* LaH₂/Si(111) contact, with segregated Sn: ML-r2SCAN interface energy E_int 0.0 J/m²
* WSi2 on BP(110): ML-r2SCAN interface energy E_int 2.4 J/m²